Surrogate-model predictions

compound, theory, work of separation per unit area [J m-2]
I4/mcm Zr2Ni(211) on I4/mcm Ni2B(110), surrogate r2SCAN+rVV10, 4.8